Machine-learning estimates, not calculations

bulk 2H-WS2, nearest-neighbour configuration of the B_W substitutional defect and substitutional Re on the W site | surrogate HSE06 | charge-neutral pair binding energy: 1.39 eV
wurtzite AlN (P63mc), Li on Al's site next to Ta on Al's site | ML-estimated HSE06 | binding energy (positive if they attract) (Li_Al(-2) + Ta_Al(+1) → Li_Al–Ta_Al(-1)): 1.38 eV
HfZrO4 (Pc), Be on Zr's site next to Mg on Hf's site, an ordered alloy | surrogate HSE06 (remark: shallow levels aren't counted) | E(-1/-2) − E_VBM: 1.57 eV
monoclinic HfO2, W_Hf-Fe_i complex | ML-predicted HSE06 (remark: shallow levels aren't counted) | ε(-1/-2) measured down from the conduction band edge: 0.5 eV
ZnTe (F-43m), iodine on the tellurium site next to a hydrogen interstitial | ML-predicted HSE06 | binding energy for all-neutral constituents: 2.91 eV
monoclinic ZrO2, nearest-neighbor pair of substitutional tungsten on the zirconium sublattice and a selenium atom occupying an oxygen site | ML-predicted HSE06 | pair binding energy (Se_O(+4) + W_Zr(+2) → Se_O–W_Zr(+6)): -1.18 eV
4H-SiC (P63mc), B_C-Pt_Si pair | ML-HSE06 (remark: shallow levels aren't counted) | transition level below conduction band (-1/-2): 0.71 eV
silicon, Se_Si-Cu_i pair | ML-HSE06 (remark: shallow levels aren't counted) | transition level above valence band (+1/0): 0.89 eV
rhombohedral LaAlO3, Na_Al substitutional defect immediately neighbouring one Cl atom in place of a host O atom | surrogate HSE06 | stabilization energy of the pair in Cl_O(+1) + Na_Al(0) → Cl_O–Na_Al(+1): 0.82 eV
GeO2 (P3_121, No. 152), vanadium diffusing interstitially, α-quartz, charge state +3 | estimated r2SCAN | migration barrier: 0.9 eV
Ga2O3, Se_int in the +6 charge state, β-phase | ML-r2SCAN | migration barrier: 2.01 eV
zinc-blende GaAs, 1NN complex of the Be interstitial with the Hf_Ga substitutional defect | ML-HSE06 | Fermi-level-dependent binding energy at the valence band's top: -0.57 eV
BN (F-43m), Mg in place of one B atom beside substitutional I on the N sublattice | ML-predicted HSE06 (remark: shallow levels aren't counted) | +2/+1 ionization level above the VBM: 0.13 eV
diamond (C), substitutional tin on the carbon sublattice next to a copper interstitial | ML-HSE06 (remark: shallow levels aren't counted) | +1/0 level, VBM-referenced: 3.4 eV
ZnSe (F-43m), Hf on the Zn site paired with a Zn vacancy, q = 0, zinc-blende | estimated HSE06 | rate-limiting migration barrier: 1.65 eV
HfSiO4 (I41/amd), Ga atom occupying a Hf site paired with Si substituting for Hf | estimated HSE06 | binding energy of the complex formed via Ga_Hf(0) + Si_Hf(+1) → Ga_Hf–Si_Hf(+1): 0.8 eV
hexagonal La2O3, complex of Ta occupying one La site and a single Li interstitial at nearest-neighbour separation | ML-estimated HSE06 | complex binding energy, Ta_La(-2) + Li_i(0) → Ta_La–Li_i(-2): 0.69 eV
wurtzite BeO, Sb-on-Be substitution immediately neighbouring the Zr-on-Be substitution | ML-estimated HSE06 | fixed-charge binding energy for Sb_Be(-1) + Zr_Be(-1) → Sb_Be–Zr_Be(-2): 2.06 eV
hexagonal GaN, arsenic in place of one nitrogen atom paired with a sodium interstitial | surrogate HSE06 | neutral complex dissociation energy: 0.26 eV
alpha-quartz SiO2, Li_i interstitial next to interstitial sodium | ML-predicted HSE06 | binding energy (attraction positive) for Li_i(+1) + Na_i(+1) → Li_i–Na_i(+2): -1.1 eV
zinc-blende CdTe, Sb(i) in the -1 charge state | ML-predicted HSE06 | migration energy: 0.68 eV
α-Al2O3, Nb_Al-V_Al pair in the -1 charge state | estimated r2SCAN | migration barrier: 2.72 eV
2H-WSe2 (P63/mmc), selenium atom occupying a tungsten site next to a missing selenium atom | ML-estimated HSE06 (remark: shallow levels aren't counted) | 0/-1 thermodynamic level below the CBM: 0.71 eV
bixbyite Y2O3, Ca on the Y sublattice with one C atom in place of a host O atom as its nearest neighbour | surrogate HSE06 (remark: shallow levels aren't counted) | +5/+3 thermodynamic level (from VBM): 2.5 eV